Estimated by a model fitted to DFT

We ran estimated HSE06 on interstitial Li next to interstitial N in monoclinic HfO2 (space group P21/c) and found that its association energy (Fermi energy at mid-gap, positive = bound) is 0.64 eV.
We ran ML-estimated HSE06 on the Pt–S complex (Pt$_{\mathrm{C}}$–S$_{\mathrm{Si}}$) in 4H-SiC and found that its association energy (Fermi energy at the conduction band edge, positive = bound) is 2.14 eV.